These calculated values have been blurred a little, so none is exact

Crystal & Space group & System & Functional & Remark & Result \\
\hline
monoclinic hafnium oxide & - & Zr–F defect pair ($\mathrm{Zr_{Hf}}$–$\mathrm{F_{i}}$) & approximate DFT-HSE06 & the host may rearrange around Zr_Hf–F_i(0); Zr_Hf–F_i can rearrange into a lower defect; the host may rearrange around F_i(0); F_i can rearrange into a lower defect & binding energy E$_{b}$ (energy released on pairing) for neutral defects -0.11 eV \\
monoclinic ZrO2 & P21/c & La on Zr's site next to a vacancy of O & approximate DFT-HSE06 & - & binding energy E$_{b}$ (energy released on pairing) for ($\mathrm{La_{Zr}}$-$\mathrm{V_{O}}$)[2+] formed from $\mathrm{La_{Zr}}$[0] + $\mathrm{V_{O}}$[2+] 0.57 eV \\
beta-gallium oxide & - & F–Fe defect pair ($\mathrm{F_{O}}$–$\mathrm{Fe_{Ga}}$) & approximate DFT-HSE06 & - & binding energy E$_{b}$ (energy released on pairing) for neutral defects 1.12 eV \\
IGZO (InGaZnO$_{4}$) & P2/m, No. 10 & Al–F defect pair ($\mathrm{Al_{Zn}}$–$\mathrm{F_{O}}$), ordered alloy & approximate DFT-HSE06 & - & binding energy E$_{b}$ (energy released on pairing) for neutral defects -0.41 eV \\
α-Al2O3 & R-3c & C on Al's site next to Y on Al's site & approximate DFT-HSE06 & - & binding energy E$_{b}$ (energy released on pairing) for ($\mathrm{C_{Al}}$-$\mathrm{Y_{Al}}$)[0] formed from $\mathrm{C_{Al}}$[0] + $\mathrm{Y_{Al}}$[0] 0.58 eV \\
alpha-quartz silica & P3$_{2}$21, No. 154 & Sn–Zr defect pair ($\mathrm{Sn_{Si}}$–$\mathrm{Zr_{Si}}$) & approximate DFT-HSE06 & - & binding energy E$_{b}$ (energy released on pairing) for ($\mathrm{Sn_{Si}}$-$\mathrm{Zr_{Si}}$)[+] formed from $\mathrm{Sn_{Si}}$[0] + $\mathrm{Zr_{Si}}$[0] + h⁺ 0.15 eV \\
c-silicon & - & Bi–C defect pair ($\mathrm{Bi_{Si}}$–$\mathrm{C_{i}}$) & approximate DFT-HSE06 & - & binding energy E$_{b}$ (energy released on pairing) for ($\mathrm{Bi_{Si}}$-$\mathrm{C_{i}}$)[+] formed from $\mathrm{Bi_{Si}}$[+] + $\mathrm{C_{i}}$[0] 0.33 eV \\
alpha-gallium nitride & - & C–Li defect pair ($\mathrm{C_{N}}$–$\mathrm{Li_{i}}$) & approximate DFT-HSE06 & - & binding energy E$_{b}$ (energy released on pairing) for ($\mathrm{C_{N}}$-$\mathrm{Li_{i}}$)[0] formed from $\mathrm{C_{N}}$[-] + $\mathrm{Li_{i}}$[+] 0.52 eV \\